Output of a DFT surrogate:

| Formula | Space group | System | Theory | Remark | Result |
|---|---|---|---|---|---|
| Ga0.0625In0.9375Sb/Al0.1875In0.8125Sb heterojunction (substrate: ZnSe0.0625Te0.9375(001)) | - | - | ML-HSE06 with spin–orbit coupling | this method failed a lab check | hole barrier from the first layer into the second 0.12 eV |
| NbCuSi2 | No. 129 | Cu_Si + Si_Cu antisite pair, charge: 0 | ML-DFT (r2SCAN) | - | energy to exchange two nearby atoms 1.72 eV |
| stack of two SbOI monolayers | - | - | ML-r2SCAN+rVV10 | this method failed a lab check | work of separation 0.255 J/m² |
| CdSc2SnAs4 | I-42m | (211) surface | ML-r2SCAN+rVV10 | - | ionization energy 5.04 eV |
| LiZn4N3 | No. 4 | - | ML-hybrid DFT (HSE06) | - | predicted band gap 1.30 eV |
| Cs9S2I3O | No. 194 | - | ML-r2SCAN and r2SCAN+rVV10 | - | electronic permittivity 3.25 |
| film of amorphous La0.7Lu0.3O1.5 on InGaAs2 | - | - | ML-r2SCAN with hybrid band edges | a learned potential made the glass; this method failed a lab check | electron barrier 2.73 eV |
| Cu2HgGeTeS3 | No. 8 | chlorine substitutional on tellurium (Cl_Te) | ML-hybrid DFT (HSE06) | further charges may be stable | transition level above valence band (+1/0) 0.77 eV |